Predictions of a model fitted to DFT for known or invented materials

Q: What does ML-RPBE give for the Ge4Ba2O (001) surface (I4/mmm, tetragonal)?
A: The adsorption energy of N by RPBE is 0.7 eV.

Task: estimate the ML model of the study of adsorption in HSE06+D4 (starting from r2SCAN's structures) result for the Sn4Ir3O14 (010) surface (Cmmm, orthorhombic).
Answer: adsorption energy of O by HSE06+D4 3.7 eV

Q: What does an ML model of the study of adsorption in HSE06+D4 (starting from r2SCAN's structures) give for the Hf2CuTa2 (001) surface (C2/m, monoclinic)?
A: The adsorption energy of H by HSE06+D4 is -1.1 eV.

Q: What does an ML model of the study of adsorption in HSE06 (starting from r2SCAN's structures) give for the KNiSeO6 (11-1) surface (P21/c, monoclinic)?
A: The adsorption energy of H2O by HSE06 is -0.7 eV.

Q: What does ML-r2SCAN give for the Hf6Ti12Fe16Ru15Pt4 (010) surface (Pnc2, orthorhombic)?
A: The adsorption energy of H by r2SCAN is -0.9 eV.

Q: What does ML-r2SCAN give for the (111) surface of Ta3C (Pm-3m)?
A: The adsorption energy of H2O by r2SCAN is -1.1 eV.

Q: What does an ML model of the study of adsorption in HSE06 (starting from r2SCAN's structures) give for the CdYSbTe (11-20) surface (R3m, rhombohedral)?
A: The adsorption energy of H by HSE06 is 0.5 eV.

Q: What does ML-RPBE give for the SrIr6SiSb3 (0001) surface (P-6m2, hexagonal)?
A: The adsorption energy of H by RPBE is -0.8 eV.

Task: estimate the ML-BEEF-vdW, on RPBE's structures result for the BaBGa3 (110) surface (Cmcm, orthorhombic).
Answer: adsorption energy of S by BEEF-vdW -1.8 eV

Q: What does an ML model of the study of adsorption in HSE06 (starting from r2SCAN+rVV10's structures) give for the (110) surface of La3Zn2Al9 (Immm)?
A: The adsorption energy of O by HSE06 is -2.0 eV.

Q: What does ML-RPBE give for the TiTaP2 (10-12) surface (P63/mmc, hexagonal)?
A: The adsorption energy of C by RPBE is 2.0 eV.

Q: What does an ML model of the study of adsorption in HSE06+D4 (starting from r2SCAN's structures) give for the ScSi2 (11-21) surface (P6222, hexagonal)?
A: The adsorption energy of S by HSE06+D4 is -2.3 eV.